Ag2GeW5S14 (P4/nmm); ML-r2SCAN+rVV10; shear modulus 22 GPa
BaMg6Ga2 (C2/m); ML-r²SCAN; shear modulus 23 GPa